Predictions of a model fitted to DFT for possibly hypothetical materials (not calculations)

C2H2N4O3 in P21/c
functional: ML-DFT (r2SCAN)
direction-averaged coefficient of linear thermal expansion (CLTE) at 300 K: 25.2 10⁻⁶/K